Machine-learning estimates for known or invented materials.

[ML-r2SCAN+rVV10 shifted to the HSE06 gap] Al13SbP10S3 [P3]: birefringence Δn at 589 nm = 0.04
[ML-DFT-r2SCAN] Ca2CdGa3I3O18 [P21/c]: predicted band gap including spin-orbit coupling = 2.1 eV
[ML-r2SCAN+rVV10] K2PtS2 [Pba2]: formation energy with SOC = -1.1 eV per atom
[ML-DFT-r2SCAN] Eu5Nb3N8 [R-3m]: interband part of Im ε(ω) at a photon energy of 5 eV = 6.3